Surrogate-model predictions

Pm-3m BaMoO3(100) on Pm-3m TaIr3(100); surrogate r2SCAN+rVV10; work of separation 3.79 J/m²
Fddd TiGe2(111) on R-3m Bi(0001); surrogate r2SCAN+rVV10; work of separation 0.65 J/m²
B2 YAg(100) covered by orthorhombic VB(111); surrogate r2SCAN+rVV10; work of separation 3.22 J/m²
hexagonal InN(101̄0) covered by α-MoGe₂(100); surrogate r2SCAN+rVV10 (remark: this method failed a lab check: work of separation); work of separation 1.97 J/m²